Output of a DFT surrogate for materials that may not exist.

Crystal, Functional, Remark, ΔV_th [V]
amorphous SiO2/HfO2 gate stack with 50% B–50% Mo oxide dipole layer, ML-r2SCAN meta-GGA, a learned potential made the glass; this method failed a lab check; the HfO2 is largely crystalline, -0.22
amorphous SiO2/HfO2 gate stack with 75% Dy–25% Ce oxide dipole layer, ML-r2SCAN meta-GGA, a learned potential made the glass; this method failed a lab check; the HfO2 is largely crystalline, -0.44
amorphous SiO2/HfO2 gate stack with 75% Ta–25% P oxide dipole layer, ML-r2SCAN meta-GGA, a learned potential made the glass; this method failed a lab check; the HfO2 is largely crystalline, -0.31
amorphous SiO2/HfO2 stack with an oxide layer whose cations are 50% beryllium and 50% radium at a combined areal density of 3.6×10¹⁴ cm⁻², ML-r2SCAN meta-GGA, a learned potential made the glass; this method failed a lab check; the HfO2 is largely crystalline, -0.67
amorphous SiO2/HfO2 gate stack with 75% Tl–25% Nb oxide dipole layer, ML-r2SCAN meta-GGA, a learned potential made the glass; this method failed a lab check; the HfO2 is largely crystalline, -0.98
amorphous SiO2/HfO2 stack with an oxide layer whose cations are 50% lithium and 50% titanium at a combined areal density of 10.9×10¹⁴ cm⁻², ML-r2SCAN meta-GGA, a learned potential made the glass; this method failed a lab check; the HfO2 is largely crystalline, -0.63
amorphous SiO2/HfO2 with an oxide layer of 75% In and 25% Ti, ML-r2SCAN meta-GGA, a learned potential made the glass; this method failed a lab check; the HfO2 is largely crystalline, -0.11
amorphous SiO2/HfO2 with an oxide layer of 75% Dy and 25% Te, ML-r2SCAN meta-GGA, a learned potential made the glass; this method failed a lab check; the HfO2 is largely crystalline, -0.42
amorphous SiO2/HfO2 gate stack with 75% Y–25% Ag oxide dipole layer, ML-r2SCAN meta-GGA, a learned potential made the glass; this method failed a lab check; the HfO2 is largely crystalline, -0.70
amorphous SiO2/HfO2 gate stack with 75% Bi–25% B oxide dipole layer, ML-r2SCAN meta-GGA, a learned potential made the glass; this method failed a lab check; the HfO2 is largely crystalline, -0.70
amorphous SiO2/HfO2 gate stack with 75% Ti–25% Gd oxide dipole layer, ML-r2SCAN meta-GGA, a learned potential made the glass; this method failed a lab check; the HfO2 is largely crystalline, -0.14
amorphous SiO2/HfO2 gate stack with 75% Ag–25% Ho oxide dipole layer, ML-r2SCAN meta-GGA, a learned potential made the glass; this method failed a lab check; the HfO2 is largely crystalline, -0.88
amorphous SiO2/HfO2 gate stack with 50% Mg–50% V oxide dipole layer, ML-r2SCAN meta-GGA, a learned potential made the glass; this method failed a lab check; the HfO2 is largely crystalline, -0.20
amorphous SiO2/HfO2 gate stack with 75% Dy–25% Ti oxide dipole layer, ML-r2SCAN meta-GGA, a learned potential made the glass; this method failed a lab check; the HfO2 is largely crystalline, -0.28
amorphous SiO2/HfO2 gate stack with 50% Sc–50% Y oxide dipole layer, ML-r2SCAN meta-GGA, a learned potential made the glass; this method failed a lab check; the HfO2 is largely crystalline, -0.26
amorphous SiO2/HfO2 with an oxide layer of 50% Al and 50% Bi, ML-r2SCAN meta-GGA, a learned potential made the glass; this method failed a lab check; the HfO2 is largely crystalline, -0.35